Machine-learning estimates, not calculations

Crystal; Functional; Remark; Work of separation [J/m^2]
C2/m Nb2Se(001) on C2/m In2Ge2O7(010); surrogate r2SCAN+rVV10; this method failed a lab check: work of separation; 1.2
rutile IrO2 (110)/fcc Pb (100); surrogate r2SCAN+rVV10; -; 1.81
delafossite PtCoO2 (0001)/rhombohedral RbSmS2 (11-20); surrogate r2SCAN+rVV10; this method failed a lab check: work of separation; 2.33
Fm-3m InTe(111) on R-3m Bi(0001); surrogate r2SCAN+rVV10; -; 0.66
P-3m1 Nd2O3(0001) on Cmc21 Al4CO4(110); surrogate r2SCAN+rVV10; -; 1.51
MAX-phase Zr2InN (0001)/cubic BaSnO3 (110); surrogate r2SCAN+rVV10; this method failed a lab check: work of separation; 3.96
Pnma PdGe(111) on Fd-3m MgCu2(100); surrogate r2SCAN+rVV10; -; 2.4
hexagonal Ti2InN (0001)/hexagonal Zr5Al3C (0001); surrogate r2SCAN+rVV10; -; 3.89
interface between Al (111) and MoSi-terminated Mo3Si (001) (A15 type); surrogate r2SCAN+rVV10; this method has passed no lab check, and failed one on pairs that react; 3.16
hexagonal Nb2AlC (0001)/cubic ZrB12 (100); surrogate r2SCAN+rVV10; -; 4.89
orthorhombic P (010)/cubic GaN (100); surrogate r2SCAN+rVV10; -; 2.02
tetragonal Ti4O5 (001)/tetragonal Pt3Ge (101); surrogate r2SCAN+rVV10; -; 2.74
Ta(110) on Mo2N(100) (anti-anatase structure); surrogate r2SCAN+rVV10; this method has passed no lab check, and failed one on pairs that react; 4.45
Pm-3m HoRh(110) on Fm-3m CaF2(110); surrogate r2SCAN+rVV10; this method failed a lab check: work of separation; 0.92
trigonal GeO2 (10-11)/NaCl-type LuN (100); surrogate r2SCAN+rVV10; -; 1.88
hexagonal Tm (10-10)/monoclinic HfSe3 (001); surrogate r2SCAN+rVV10; this method failed a lab check: work of separation; 2.84